# Learned estimates of DFT results for materials that may not exist (not first-principles results)

compound; space group; functional; energy separation between the two highest valence bands [eV]
yttrium indium bromide (YInBr6); C2; ML-r2SCAN+rVV10; 0.02
strontium indium nitride (Sr3InN3); Pnma; ML-r2SCAN+rVV10; 0.00
K3LiGeO4; P21/c; ML-DFT (r2SCAN); 0.00
NaZrO(PO4); P21/c; ML-DFT (r2SCAN); 0.00
Rb2AlO2(OH); Pnma; ML-DFT (r2SCAN); 0.00
NaSc3Cr2O8(OH)6; R-3m; ML-DFT (r2SCAN); 0.02
NaAgF2; C2/m; ML-DFT (r2SCAN); 0.15
Ba8Ga10O5(AlO3)12; P-1; ML-DFT (r2SCAN); 0.01
Ba2Sr3Ca6PbS12; P-1; ML-r2SCAN+rVV10; 0.38
strontium magnesium fluoride (Sr2MgF8); C2/m; ML-r2SCAN+U; 0.03
sodium thorium tungsten oxide (Na4ThW4O16); I41/a; ML-DFT (r2SCAN); 0.00
lanthanum bismuth lead sulfide (La9BiPb3S21); R3; ML-DFT (r2SCAN); 0.05
zinc gallium tin phosphide (ZnGa2SnP4); Pmn21; ML-r2SCAN+rVV10; 0.00
RbGeAs; Pmn21; ML-r2SCAN+rVV10; 0.12
spinel ZnSc2Se4; -; ML-DFT (r2SCAN); 0.00
Y2Br2Cl; C2/m; ML-r2SCAN+rVV10; 0.13
K2SrPbBr6; P2/c; ML-r2SCAN+rVV10; 0.04
CsSi3As3; Pmn21; ML-r2SCAN+rVV10; 0.02
C20H14CaN16S2; Pmma; ML-r2SCAN+rVV10; 0.00
LiEr2TlSe3O10; P21/c; ML-DFT (r2SCAN); 0.00
lanthanum yttrium telluride (La3YTe6); P21/c; ML-r2SCAN+rVV10; 0.05
ZnIn2Se4 (zinc indium selenide); Fd-3m; ML-r2SCAN+rVV10; 0.00
RbSH (rubidium hydrogen sulfide); P21/c; ML-DFT (r2SCAN); 0.00
Sc4Ga2Bi3Sb3O24; P-1; ML-DFT (r2SCAN); 0.02
Ru4H3CuC12O12; Cm; ML-r2SCAN+rVV10; 0.01
SnB2O4; P21/c; ML-DFT (r2SCAN); 0.03
Mg16SeS8O7; Cmce; ML-DFT (r2SCAN); 0.01
OAs; P-62m; ML-r2SCAN+rVV10; 0.11
C18H28Br4V4O10S2Zn; P-1; ML-r2SCAN+rVV10; 0.02
C4H8Br2O2Zn; P21/c; ML-r2SCAN+rVV10; 0.00
cesium potassium gold sulfide (CsK3Au6S5); P31m; ML-r2SCAN+rVV10; 0.00
Sr4Sb2O; I4mm; ML-r2SCAN+rVV10; 0.00